# A fitted model's guesses for materials that may not exist (not calculations)

When amorphous Si64Mg22Ge14 oxide is calculated with ML-r2SCAN+rVV10 (remark: a learned potential made the glass), the formation energy per atom is -2.77 eV per atom.

When amorphous Ga17Si9Se74 is calculated with ML-r2SCAN+rVV10 (remark: a learned potential made the glass), the formation energy per atom is -0.32 eV per atom.

We ran ML-r2SCAN+rVV10 on amorphous hafnium barium oxynitride (Ba/(Hf+Ba) = 0.1, N/(N+O) = 0.11) (remark: a learned potential made the glass) and found that its formation energy per atom is -3.47 eV per atom.

We ran ML-r2SCAN+rVV10 on a-Al$_{0.45}$Si$_{0.34}$Lu$_{0.21}$O$_{1.67}$ (remark: a learned potential made the glass) and found that its formation energy per atom is -3.23 eV per atom.